Machine-learning estimates, not calculations

With surrogate r2SCAN+rVV10, we obtain for Pd (001)/CaCO₃ (101̄4) (calcite structure) (remark: this method failed a lab check: a work of adhesion's change between two substrates) an ideal work of separation (W_sep) of 0.77 J/m2.
Calculations on cubic ZnSe (111)A on top of cubic ThO₂ (111) with surrogate r2SCAN+rVV10 yield a separation work of 0.67 J/m2.
With surrogate r2SCAN+rVV10, we obtain for orthorhombic Y₃Ge₄ (001) on top of cubic HfRu (110) a separation work of 2.87 J/m2.
With surrogate r2SCAN+rVV10, we obtain for orthorhombic Cu₃Sn (001) on top of rhombohedral Bi₂Se₃ (0001) (remark: this method failed a lab check: work of separation) a separation work of 0.38 J/m2.